Estimated by a model fitted to DFT

Within ML-estimated hybrid DFT (HSE06), the complex formed by a gallium substitutional on oxygen and interstitial vanadium in corundum (aluminum oxide) (remark: shallow levels aren't counted) is found to have a (2+/+) charge transition level above the VBM of 3.39 eV.
Within ML-predicted hybrid DFT (HSE06), the complex formed by a gallium substitutional on indium and the indium vacancy (GaIn–VIn) in cubic indium(III) oxide is found to have an E_bind for Ga_In^0 + V_In^+ -> (Ga_In–V_In)^+ (positive = bound) of 0.46 eV.
Within estimated hybrid DFT (HSE06), B on Zr's site next to Se on O's site in HfZrO4 in Pc (an ordered alloy) (remark: shallow levels aren't counted) is found to have a (-/3-) charge transition level above the VBM of 5.43 eV.
Ge on Al's site next to interstitial Li in wurtzite AlN in P63mc was studied in surrogate hybrid DFT (HSE06), where its E_bind for Fermi level in the middle of the gap (positive = bound) equals -0.55 eV.
Be on Mo's site next to Te on S's site in 2H-MoS2 in P63/mmc was studied in ML-hybrid DFT (HSE06) (remark: shallow levels aren't counted), where its (0/-) charge transition level above the VBM equals 0.48 eV.
Within surrogate DFT (r2SCAN), N migration by the interstitial mechanism in Cu2O in Pn-3m (cuprite, charge +1) is found to have a migration barrier of 1.02 eV.
Within ML-predicted hybrid DFT (HSE06), the complex formed by antimony on a lattice site and interstitial lithium (Sb_Ge–Li_i) in Ge (germanium) (remark: shallow levels aren't counted) is found to have a (2+/0) charge transition level below the CBM of 0.11 eV.
K on Si's site next to P on Si's site in β-Si3N4 in P63/m was studied in surrogate hybrid DFT (HSE06), where its E_bind for K_Si^+ + P_Si^+ -> (K_Si–P_Si)^2+ (positive = bound) equals 0.42 eV.
Within ML-estimated DFT (r2SCAN), the nitrogen–vacancy pair moving on the oxygen sublattice in tetragonal ZrO2 (zirconium dioxide) in P42/nmc (tetragonal, charge state -1) is found to have a migration barrier of 3.17 eV.
The complex formed by boron on a lattice site and tellurium on a lattice site (BC–TeC) in cubic diamond (carbon) was studied in estimated hybrid DFT (HSE06) (remark: shallow levels aren't counted), where its (+/0) charge transition level above the VBM equals 4.09 eV.
Within ML-hybrid DFT (HSE06), the complex formed by a fluorine substitutional on oxygen and a magnesium substitutional on tin (FO–MgSn) in rutile stannic oxide in P42/mnm is found to have an E_bind for F_O^+ + Mg_Sn^2- -> (F_O–Mg_Sn)^- (positive = bound) of 1.47 eV.
The complex formed by interstitial copper and interstitial hydrogen (Cu_i–H_i) in Si (silicon) was studied in ML-hybrid DFT (HSE06), where its E_bind for Cu_i^+ + H_i^+ -> (Cu_i–H_i)^2+ (positive = bound) equals -0.21 eV.
Interstitial boron diffusion in monoclinic Ga2O3 (gallium(III) oxide) in C2/m (β-phase, charge state -1) was studied in ML-predicted DFT (r2SCAN), where its migration barrier equals 1.61 eV.
The copper–vacancy pair moving on the nitrogen sublattice in hexagonal TaN (tantalum mononitride) in P-6m2 (WC-type) was studied in estimated DFT (r2SCAN), where its migration barrier equals 4.73 eV.
Within ML-hybrid DFT (HSE06), a vacancy of Ga next to interstitial F in zinc-blende GaP in F-43m is found to have an E_bind for V_Ga^3- + F_i^- -> (V_Ga–F_i)^4- (positive = bound) of -0.8 eV.
The complex formed by a sulfur substitutional on oxygen and a selenium substitutional on oxygen (SO–SeO) in polar orthorhombic hafnia in Pca21 was studied in surrogate hybrid DFT (HSE06), where its E_bind for S_O^- + Se_O^- -> (S_O–Se_O)^2- (positive = bound) equals 0.71 eV.